# Properties predicted by machine learning for known or invented materials (not simulated directly)

We ran ML-DFT-r2SCAN on Ba2Mg2Zn4NiO9 (P-3m1) (remark: without LO-TO splitting) and found that its highest Γ-point phonon frequency is 662 1/cm.

We ran ML-r2SCAN+rVV10 on a film of tetragonal Ta2Ni(211) on tetragonal PbTiO3(100) (remark: this method failed a lab check) and found that its work of separation (WoS) is 2.8 J m-2.

When the (3 3 1) surface of cubic Hf1 Se2 (Fm-3m) (from the bulk band edges) is calculated with ML-DFT-HSE06, the ionization potential is 5.8 eV.

We ran ML-r2SCAN+rVV10 on Ac(NO3)3 (P21/c) and found that its average electron effective mass is 6 mₑ.

We ran ML-DFT-HSE06 on rhombohedral Ca1 Cd1 O6 Ti2 (R3) and found that its estimated Eg is 4.8 eV.

We ran ML-DFT-r2SCAN on tetragonal Ge1 Pd3 Pt1 (I4/mmm) and found that its E_form is -0.3 eV atom⁻¹.

When tetragonal Bi2 O1 Sr2 V2 (I4/mmm) is calculated with ML-DFT-HSE06, the estimated Eg is 0.0 eV.

We ran ML-r2SCAN+rVV10 on a film of monoclinic Y2SiO5(10-1) on cubic BaF2(110) (remark: this method failed a lab check) and found that its work of separation (WoS) is 1.0 J m-2.

When monoclinic Cr1 Mg1 Mn1 S4 (C2/c) is calculated with ML-r2SCAN+rVV10, the E_form is -1.2 eV atom⁻¹.

We ran ML-DFT-HSE06 on CaPbZr2O6 (P1) and found that its estimated Eg is 4.4 eV.

When Ga and Al on each other's sites in AlGa2As3 (Cc) (charge: 0) is calculated with ML-r2SCAN+rVV10, the formation energy of a pair of neighbouring anti-site defects is 0.0 eV.

When monoclinic Ca2 O2 S2 Sn1 (C2/m) (at 300 K) is calculated with ML-DFT-r2SCAN, the isotopically pure lattice thermal conductivity is 3 W/(m·K).

When rhombohedral P3 Te2 W4 (R3m) is calculated with ML-DFT-r2SCAN, the E_form is -0.2 eV atom⁻¹.

When neutral V_O in monoclinic Fe2 O9 Tb4 (P21/c) (O-rich) is calculated with ML-DFT-r2SCAN, the formation energy is 4.3 eV.

We ran ML-r2SCAN, quasi-harmonic to first order on triclinic Ca1 Pd2 (P-1) and found that its mean linear thermal expansion coefficient at 300 K from r2SCAN is 14 10⁻⁶/K.

When orthorhombic Au1 Ru1 Ta2 (Pmm2) is calculated with ML-DFT-r2SCAN (remark: without LO-TO splitting), the highest Γ-point phonon frequency is 213 1/cm.

We ran ML-r2SCAN+rVV10 on a-S-Ta-Se (34 at.% Ta and 7 at.% Se, balance S) (remark: a learned potential made the glass) and found that its energy of formation is -1.0 eV atom⁻¹.

When monoclinic Cu1 Fe3 O16 V4 (Pm) is calculated with ML-DFT-HSE06, the estimated Eg is 1.7 eV.

When a NbTa gate on amorphous HfSiO4 is calculated with ML-DFT-r2SCAN (remark: a learned potential made the glass; this method failed a lab check), the effective gate work function φm,eff is 4.1 eV.

We ran ML-DFT (LDA) on neutral V_O in cubic Al1 Ba2 O6 Ta1 (Fm-3m) (O-rich) and found that its formation energy is 6.9 eV.

We ran ML-DFT-r2SCAN on orthorhombic La1 O1 P1 Sr1 (Pmma) and found that its E_form is -2.3 eV atom⁻¹.

When amorphous Si71Hf15Ba14 oxynitride with 30% N is calculated with ML-r2SCAN+rVV10 (remark: a learned potential made the glass), the Young modulus is 97 GPa.

When InAs/Si0.34375Ge0.5625Sn0.09375 on Si0.3125Ge0.6875(001) is calculated with ML-HSE06 with spin–orbit coupling (remark: this method failed a lab check), the valence band discontinuity ΔEv (positive if higher in InAs) is -0.1 eV.

When a-SbSe9 is calculated with ML-r2SCAN+rVV10 (remark: a learned potential made the glass), the density ρ is 4.5 g cm⁻³.

When Na2PtSe2 (Cmc21) is calculated with ML-DFT-r2SCAN, the high-frequency dielectric constant ε∞ (r2SCAN) is 6.7.

We ran ML-r2SCAN+rVV10 on amorphous Hf48Y37Si15 oxynitride with 45% N (remark: a learned potential made the glass) and found that its density ρ is 7.2 g cm⁻³.

We ran ML-DFT-r2SCAN on monoclinic Ge1 Ni3 Se5 (P2/m) and found that its K0 is 82 GPa.

We ran ML-DFT-r2SCAN on the (011) surface of AlGaP2 (P1) and found that its ionization potential is 5.7 eV.

We ran ML-DFT-r2SCAN on WB2 on CdZnTe2(110) and found that its γ_int is 1.8 J m-2.

We ran ML-DFT-r2SCAN on indium in copper at 500 K and found that its grain boundary segregation free energy is -0.6 eV.

We ran ML-r2SCAN+rVV10 with HSE06 band edges on the V(110)/Sc2Si2O7(110) (thortveitite structure) interface and found that its electron Schottky barrier is 1.5 eV.

We ran ML-HSE06 with spin–orbit coupling on the junction between In0.25Al0.125Ga0.625As and In0.5Al0.5As0.875Sb0.125 grown on InP(001) (remark: this method failed a lab check) and found that its conduction band discontinuity ΔEc (positive if higher in In0.5Al0.5As0.875Sb0.125) is 0.3 eV.